Compound, Space group, Functional, ΔEf [eV/atom]
ZnHg₄P₄Se₁₃, "P1̄, no. 2", ML-r2SCAN+rVV10, -0.23
YNi₅Ga₇, "Imm2, no. 44", ML-r²SCAN, -0.45